Machine-learning estimates, not calculations

With ML-HSE06, we obtain for the Ag_Ga-F_N complex in wurtzite GaN in P63mc an energy released by the reaction Ag_Ga(-1) + F_N(+2) → Ag_Ga–F_N(+1) of 1.93 eV. With estimated HSE06, we obtain for a Hf_Si substitution beside B substituting for Si in 4H-SiC in P63mc an energy gain upon B_Si(0) + Hf_Si(0) → B_Si–Hf_Si(0) of 0.35 eV. Calculations on C on N's site next to Hf on B's site in c-BN with surrogate HSE06 yield a binding energy (positive if they attract) (between neutral defects) of 4.86 eV. With ML-predicted HSE06, we obtain for an extra Cu atom between lattice sites in the first coordination shell of a single Cu interstitial in monoclinic Ga2O3 a binding energy at E_F = the host's own trapped hole's level of -1 eV. With ML-predicted HSE06, we obtain for one Zn atom in place of a host Al atom immediately neighbouring an interstitial O atom in alpha-Al2O3 in R-3c an energy gain upon Zn_Al(0) + O_i(+1) → Zn_Al–O_i(+1) of 0.77 eV. With estimated HSE06, we obtain for Pd substituting for Si paired with a Pd_Si substitution in diamond cubic Si in Fd-3m a binding energy (positive if they attract) (between neutral defects) of 1.27 eV. With ML-HSE06, we obtain for the 1NN complex of interstitial F with an interstitial Cl atom in rutile SnO2 in P42/mnm a binding energy for all-neutral constituents of 2.74 eV. With estimated HSE06, we obtain for a complex of a lattice vacancy and an interstitial vanadium atom in diamond (C) an association energy for EF at midgap (energy cost of separating the pair) of 7.56 eV. With estimated HSE06, we obtain for a Co interstitial paired with interstitial P in ZB InP a charge-neutral pair binding energy of 1.2 eV. With ML-estimated HSE06, we obtain for the Cu_Mg-Cu_Mg pair in MgO in Fm-3m a fixed-charge binding energy for Cu_Mg(-1) + Cu_Mg(0) → Cu_Mg–Cu_Mg(-1) of 0.41 eV. Calculations on a N atom at an interstitial site beside Ag replacing an In atom in bixbyite In2O3 with surrogate HSE06 yield a binding energy (attraction positive) for Ag_In(0) + N_i(+2) → Ag_In–N_i(+2) of 1.57 eV. With ML-estimated HSE06, we obtain for the first-neighbour pair formed by the Si-on-Mo substitution and Si at a site normally held by Mo in bulk 2H-MoS2 a binding energy (positive if they attract) (Si_Mo(-1) + Si_Mo(0) → Si_Mo–Si_Mo(-1)) of 0.5 eV. Calculations on a molybdenum atom occupying an aluminum site paired with an extra, interstitial nitrogen atom in wurtzite AlN in P63mc with estimated HSE06 yield a fixed-charge binding energy for Mo_Al(0) + N_i(-1) → Mo_Al–N_i(-1) of 1.6 eV. Calculations on the first-neighbour pair formed by S on the O sublattice and the Cu_Ge substitutional defect in quartz-type GeO2 with ML-estimated HSE06 yield a complex binding energy for total charge -3 of 0.96 eV. With ML-predicted HSE06, we obtain for a Cu atom occupying a Zr site next to Nb on the Zr site in monoclinic ZrO2 in P21/c a E_B (neutral) of 3.25 eV. With ML-predicted HSE06, we obtain for substitutional F on the O site immediately neighbouring the Zr_La substitutional defect in rhombohedral LaAlO3 a binding energy (positive if they attract) (F_O(+1) + Zr_La(+1) → F_O–Zr_La(+2)) of 0.04 eV.